Surrogate-model predictions

formula; system; functional; remark; result
B4 ZnO; Ga–F defect pair (Ga(Zn)–F(i)); ML-estimated HSE06; -; binding energy (positive if they attract) (Ga_Zn(+1) + F_i(-1) → Ga_Zn–F_i(0)) 0.64 eV
rutile SnO2; C–Se defect pair (C(O)–Se(O)); ML-predicted HSE06; shallow levels aren't counted; transition level above valence band (+4/+2) 1.39 eV